formula, symmetry, method, result
Fr2AuNO4, "C2/m, No. 12", "ML-HSE06, on the structure from r²SCAN", electronic permittivity in HSE06 2.9
LaCdPO, "P4/nmm, No. 129", ML-DFT-HSE06, electronic permittivity 7.9
AgC5O3NH4Mo, "C2, No. 5", ML-DFT-HSE06, electronic permittivity 3.5
LiSbTeO6, "R3, No. 146", ML-DFT-HSE06, electronic permittivity 3.7